# Neural-network predictions for known or invented materials

With ML-r2SCAN, we obtain for Y2Rh3AuGa4 (No. 115) a λ × ρ_0 of 12.9 ×10⁻¹⁶ Ω m².

Calculations on Mg2PdCu3Sb4 (No. 115) with ML-r2SCAN yield a λ × ρ_0 of 17.8 ×10⁻¹⁶ Ω m².